Machine-learning estimates, not calculations

* YGa2(10-11) [P6/mmm]/TiH2(101) [I4/mmm] stack: ML-predicted r²SCAN+rVV10 work of separation 1.96 J/m²
* Au(001)/Ta2O5(110): ML-predicted r²SCAN+rVV10 (remark: this method failed a lab check: a work of adhesion's change between two substrates) work of separation 0.78 J/m²
* TiAl(101)/SrO(001): ML-predicted r²SCAN+rVV10 (remark: this method failed a lab check: a work of adhesion's change between two substrates) work of separation 1.06 J/m²
* Ta(110) [Im-3m]/KCl(100) [Fm-3m] stack: ML-predicted r²SCAN+rVV10 (remark: this method failed a lab check: work of separation) work of separation 0.36 J/m²